Neural-network predictions for materials that may not exist (not calculations):

With ML-r²SCAN, we obtain for a (001)-oriented ordered RuSe₀.₅S₁.₅ surface (space group P2₁, monoclinic) an ionization potential of 5.09 eV.